Compound & Symmetry & Method & Result \\
\hline
Ag2 La1 Pt3 & P6/mmm, hexagonal & ML-r2SCAN & reflectivity for light of wavelength 633 nm 60 % \\
sodium hexafluoroplatinate & P321, trigonal & ML-r2SCAN & IR intensity of the most intense mode 464 km/mol \\
B1 H5 N1 O9 Se2 V1 & P21/c, monoclinic & ML-r2SCAN+U & vt 2.6 km/s \\
Fr3BrCl2 & P-3m1 & ML-r2SCAN + SOC & valence-band spin-splitting coefficient α 0.000 eV Å \\